Crystal	Symmetry	System	Method	Remark	Result
monoclinic Sr<sub>2</sub>Bi<sub>2</sub>O<sub>5</sub>	#14	single Bi ↔ Sr site swap, charge: 0	ML-r2SCAN	-	swap energy ΔE<sub>swap</sub> for two nearby atoms 0.99 eV
1L phosphorene on a Ni (100) electrode	-	-	ML-r²SCAN+rVV10	-	W<sub>ad</sub> (unrelaxed) 4.22 J/m2
Pm-3m SrTiO3(100) on R-3m Sr2NI(10-11)	-	-	ML-r²SCAN+rVV10 with HSE06 band edges	-	valence band offset ΔE<sub>v</sub> (positive if lower in Sr<sub>2</sub>NI) -2.13 eV
amorphous Si-Nb-Zr-Ta-O-N (cation ratio Si:Nb:Zr:Ta = 40:29:16:15, N/(N+O) = 0.66)	-	-	ML-r²SCAN+rVV10	a learned potential made the glass	gravimetric density 5.23 g/cm3
tetragonal Pb<sub>5</sub>Te<sub>4</sub>Se	#139	-	ML-r²SCAN+rVV10	-	electron band mass 0.168 m₀
Cr (110)/FeB-structured TiSi (110)	-	-	ML-r²SCAN+rVV10	this method failed a lab check	ideal work of separation (W<sub>sep</sub>) 3.51 J/m2
interface between VRh<sub>3</sub> and ZnO (000-1)	-	-	ML-r²SCAN with HSE06 band edges	this method failed a lab check	E<sub>c</sub> − E<sub>F</sub> at the interface 0.12 eV
AgAlSiS4	I-4	at 300 K	ML-r2SCAN	-	lattice thermal conductivity κ<sub>l</sub> in the absence of isotopic disorder 2.56 W/m·K
Bi	C2/m	dilute Sc solute	ML-r²SCAN+rVV10	-	heat of solution with respect to the pure elemental solute -0.58 eV
β-AlGaO<sub>3</sub>–β-AlIn<sub>0.25</sub>Ga<sub>0.75</sub>O<sub>3</sub> heterointerface grown on β-AlGaO<sub>3</sub>(010)	-	-	an ML model of a dielectric-dependent hybrid with spin–orbit coupling	this method failed a lab check	valence band offset ΔE<sub>v</sub> (positive if lower in β-AlIn<sub>0.25</sub>Ga<sub>0.75</sub>O<sub>3</sub>) 0.05 eV
amorphous boron titanium hafnium oxide (Ti/(B+Ti+Hf) = 0.11, Hf/(B+Ti+Hf) = 0.07)	-	-	ML-r²SCAN with HSE06's shift	a learned potential made the glass; this method failed a lab check	estimated Tauc-plot optical bandgap 4.87 eV
Li<sub>3</sub>As (10-10)/CaF<sub>2</sub> (110)	-	-	ML-r²SCAN+rVV10 with HSE06 band edges	-	valence band offset ΔE<sub>v</sub> (positive if lower in CaF<sub>2</sub>) 6.26 eV
tetragonal CrRu<sub>2</sub>Zn	#123	-	ML-r2SCAN	-	ħω_p 4.96 eV
monoclinic Li<sub>3</sub>Y<sub>2</sub>BiSe<sub>6</sub>	#12	point defect Pb<sub>Y</sub>, at the allowed chemical potentials that minimize its formation energy	ML-r²SCAN with HSE06 band edges	further charges may be stable	formation energy with the Fermi level at midgap -0.20 eV
amorphous SiO<sub>2</sub>/HfO<sub>2</sub> stack with an oxide layer whose cations are 50% technetium and 50% lanthanum	-	-	ML-r2SCAN	a learned potential made the glass; this method failed a lab check; the HfO2 is largely crystalline	V<sub>t</sub> shift -0.450 V
monoclinic ErLuMg<sub>2</sub>Fe<sub>2</sub>O<sub>8</sub>	#15	-	ML-DD-RSH-CAM with spin-orbit coupling	4f levels left out	estimated energy band gap 5.21 eV
tetragonal BeAl<sub>2</sub>FeB<sub>4</sub>Mo<sub>2</sub>	#127	-	ML-r2SCAN	-	formation energy -0.36 eV per atom
Li7SbO6	R3	-	ML-r2SCAN	-	m<sub>h</sub> 4.3 m₀
KTa0.75Sb0.25O3/AgTaO3 on AgTaO3(001)	-	-	an ML model of a dielectric-dependent hybrid with spin–orbit coupling	this method failed a lab check	conduction band offset ΔE<sub>c</sub> (positive if lower in KTa<sub>0.75</sub>Sb<sub>0.25</sub>O<sub>3</sub>) 0.01 eV
triclinic RbNpH<sub>2</sub>Br<sub>8</sub>	#2	-	ML-r²SCAN+rVV10	-	m<sub>h</sub> 9.1 m₀
Sr3Cu4Zn4	Immm	neutral Sr vacancy, Sr-rich	ML-r2SCAN	-	defect formation energy 2.29 eV
triclinic LiReGeO<sub>6</sub>	#2	-	ML-r2SCAN	-	estimated energy band gap 2.99 eV
amorphous As–Sb–Se–S (7 at.% As, 25 at.% Sb, 19 at.% Se and 49 at.% S)	-	-	ML-r²SCAN+rVV10	a learned potential made the glass	formation energy -0.09 eV per atom
tetragonal Ba<sub>4</sub>Zr<sub>3</sub>Se<sub>10</sub>	#139	-	ML-r2SCAN	-	K<sub>0</sub> 57 GPa
monoclinic FeCr<sub>2</sub>O<sub>8</sub>(AsO<sub>2</sub>)	#12	-	ML-r²SCAN+U+rVV10	-	electron band mass 7.9 m₀
Hg<sub>0.125</sub>Zn<sub>0.875</sub>Se<sub>0.9375</sub>Te<sub>0.0625</sub>–GaAs heterointerface grown on GaAs(001)	-	-	ML-HSE06 with spin–orbit coupling	this method failed a lab check	conduction band offset ΔE<sub>c</sub> (positive if lower in Hg<sub>0.125</sub>Zn<sub>0.875</sub>Se<sub>0.9375</sub>Te<sub>0.0625</sub>) 0.13 eV
monoclinic Cu<sub>3</sub>(SeO<sub>3</sub>)<sub>2</sub>Br<sub>2</sub>	#12	-	ML-r²SCAN+U+rVV10	-	formation energy -0.75 eV per atom
monoclinic BiLiTeSe	#4	-	ML-r²SCAN+rVV10	without LO-TO splitting	maximum zone-center phonon frequency (no LO-TO splitting) 283 cm^-1
C2H18CoN2O12P2	P-1	-	ML-HSE06	-	estimated energy band gap 5.17 eV
triclinic BaLa<sub>4</sub>Dy<sub>2</sub>Zr<sub>2</sub>NiO<sub>15</sub>	#2	-	ML-r2SCAN	-	m<sub>h</sub> 5.3 m₀
Ba2PoI2	P-3m1	-	ML-r²SCAN+rVV10	-	m<sub>h</sub> 1.64 m₀
amorphous MgLuWO<sub>x</sub> (Mg:Lu:W = 48:39:13)	-	-	ML-r²SCAN with HSE06's shift	a learned potential made the glass; this method failed a lab check	estimated Tauc-plot optical bandgap 4.36 eV